Estimated by a model fitted to DFT

ML-r2SCAN+rVV10 run on tetragonal YSi₂(001) on top of CdZnTe₂(001) [zincblende (100)] (remark: this method failed a lab check: work of separation) finished: work of separation (WoS) = 0.63 J/m²
ML-r2SCAN+rVV10 run on AgScSe₂(101̄2) on top of AlGaN₂(100) [wurtzite (11-20)] finished: work of separation (WoS) = 1.19 J/m²
ML-r2SCAN+rVV10 run on Pbam PbZrO3(001) on Ima2 Ba2In2O5(100) finished: work of separation (WoS) = 2.06 J/m²
ML-r2SCAN+rVV10 run on LaNi₂(111) on top of Ag(111) finished: work of separation (WoS) = 2.07 J/m²
ML-r2SCAN+rVV10 run on SrAg₅(0001) on top of Au(100) finished: work of separation (WoS) = 2.61 J/m²
ML-r2SCAN+rVV10 run on Ti₃Ge(101) on top of ZnO(112̄0) (remark: this method failed a lab check: work of separation) finished: work of separation (WoS) = 3.09 J/m²
ML-r2SCAN+rVV10 run on HoMg(100) on top of Pd(100) finished: work of separation (WoS) = 4.44 J/m²
ML-r2SCAN+rVV10 run on Au(111) on BaWO4(101) (scheelite structure) (remark: this method failed a lab check: a work of adhesion's change between two substrates) finished: interfacial cleavage energy = 0.45 J/m²
ML-r2SCAN+rVV10 run on La(001) coating on Ta₂Si(112) (remark: this method has passed no lab check, and failed one on pairs that react) finished: interfacial cleavage energy = 2.77 J/m²
ML-r2SCAN+rVV10 run on P-3m1 Ge2As2Te5(0001) on C2/m As2Te3(001) finished: work of separation (WoS) = 0.3 J/m²
ML-r2SCAN+rVV10 run on ScRh₃(100) on top of BaSb₂O₆(101̄2) (remark: this method failed a lab check: work of separation) finished: work of separation (WoS) = 2.41 J/m²
ML-r2SCAN+rVV10 run on P4132 Mo3Al2C(100) on Pn-3m Ag2O(100) (remark: this method failed a lab check: work of separation) finished: work of separation (WoS) = 4.2 J/m²